| Compound | Symmetry | Case | Theory | IP [eV] |
|---|---|---|---|---|
| C₉H₇BrCuN₃O₂ | P-1, no. 2 | (110) surface plane, from the bulk band edges | ML-HSE06 hybrid DFT | 5.43 |